# Estimates from a network trained on simulations

Q: What does ML-r2SCAN meta-GGA give for CuIn₂Te₄ in Fd3̄m, No. 227?
A: The plasma energy ħω_p is 2.7 eV.